Output of a DFT surrogate (not first-principles results).

At the ML-r²SCAN+rVV10 level, a (015)-oriented Cs₂PtS₂ surface in Immm (from the bulk band edges) shows an electron affinity χ of 1.66 eV.

At the ML-hybrid DFT (HSE06) level, a (010)-oriented Rb₃FeSbW₂O₉ surface in P1̄ (from the bulk band edges) shows an electron affinity χ of 1.09 eV.

At the ML-DFT (r2SCAN) level, a (311̄)-oriented SiN₂S₂O₈F₆ surface in C2/m (from the bulk band edges) shows an electron affinity χ of 6.06 eV.

According to ML-DFT (r2SCAN), a (001)-oriented ordered Ba₀.₅Ca₀.₅Se surface in Pnma (from the bulk band edges) has an electron affinity χ of 3.09 eV.

According to ML-r²SCAN+U, a (0001)-oriented Sr₂La₂CoS₂O₁₂ surface in R3̄ (from the bulk band edges) has an electron affinity χ of 1.13 eV.

At the ML-hybrid DFT (HSE06) level, the (10-14) surface of SrGa2O4 in R-3m (from the bulk band edges) shows an electron affinity χ of 2.58 eV.

According to ML-hybrid DFT (HSE06), a (010)-oriented KHSO₄ surface in P2₁/c (from the bulk band edges) has an electron affinity χ of 0.54 eV.

According to ML-hybrid DFT (HSE06), the (10-14) surface of MgCN2 in R-3m (from the bulk band edges) has an electron affinity χ of 1.09 eV.

According to ML-hybrid DFT (HSE06), a (110)-oriented Cd₂FeAgSb₂O₇ surface in I4̄2m (from the bulk band edges) has an electron affinity χ of 3.49 eV.

According to ML-DFT (r2SCAN), the (010) surface of Ce2SiO5 in P21/c (from the bulk band edges) has an electron affinity χ of 2.39 eV.

At the ML-r²SCAN+rVV10 level, a (112̄0)-oriented ordered Hg₀.₅Cd₀.₅Te surface in R3m (from the bulk band edges) shows an electron affinity χ of 5.08 eV.

According to ML-DFT (r2SCAN), a (12̄1)-oriented Rb₄NiSi₂S₇ surface in P1̄ (from the bulk band edges) has an electron affinity χ of 2.51 eV.

At the ML-hybrid DFT (HSE06) level, a (101)-oriented CsPb₂Cl₅ surface in I4/mcm (from the bulk band edges) shows an electron affinity χ of 2.69 eV.

At the ML-hybrid DFT (HSE06) level, a (110)-oriented ordered HfMo₀.₅W₀.₅O₅ surface in Pbcm (from the bulk band edges) shows an electron affinity χ of 5.51 eV.

At the ML-hybrid DFT (HSE06) level, a (011)-oriented InV₂O₆ surface in P1̄ (from the bulk band edges) shows an electron affinity χ of 4.83 eV.

At the ML-hybrid DFT (HSE06) level, the (100) surface of MgThN2 in I-42d (from the bulk band edges) shows an electron affinity χ of 1.50 eV.

According to ML-hybrid DFT (HSE06), a (100)-oriented double perovskite Sr₂CrTaO₆ surface (from the bulk band edges) has an electron affinity χ of 1.17 eV.

At the ML-r²SCAN+rVV10 level, a (010)-oriented O₈H₁₀K₂N₂Zn surface in C2/c (from the bulk band edges) shows an electron affinity χ of 1.37 eV.

At the ML-hybrid DFT (HSE06) level, a (001)-oriented Ca₂PbS₃ surface in Cmcm (from the bulk band edges) shows an electron affinity χ of 2.75 eV.

At the ML-hybrid DFT (HSE06) level, a (131)-oriented RbFeV₂O₇ surface in P2₁/c (from the bulk band edges) shows an electron affinity χ of 4.49 eV.

According to ML-DFT (r2SCAN), the (102) surface of ScCrS3 in Pnma (from the bulk band edges) has an electron affinity χ of 5.15 eV.

According to ML-hybrid DFT (HSE06), the (001) surface of Ba3InB2As17 in P21/m (from the bulk band edges) has an electron affinity χ of 3.43 eV.

According to ML-hybrid DFT (HSE06), a (001)-oriented La₂Se₃ surface in Fddd (from the bulk band edges) has an electron affinity χ of 3.26 eV.

At the ML-DFT (r2SCAN) level, a (111̄)-oriented Na₂PbO₂ surface in C2/c (from the bulk band edges) shows an electron affinity χ of 1.69 eV.